Estimates, from a fitted model

For each compound: ML-estimated direct band gap [eV]; ML-estimated formation energy [eV/atom]; ML-estimated fundamental band gap [eV]
MoIrO4, 0.73, -1.4, 1.0
TeNiSi, 0.9, -0.31, 0.62
Cu2Os2O7, 0.25, -1.0, 0.30
Ba3Mn2NbBiO9, 2.1, -2.6, 1.9
LiInAs2Se6, 1.7, -0.42, 1.7
SrGdCo3O7, 2.3, -2.2, 1.4
Ag0.3Rb0.7Cl (Fm-3m), 5.3, -1.8, 4.6
Rb2In2SeS3, 3.3, -1.1, 3.0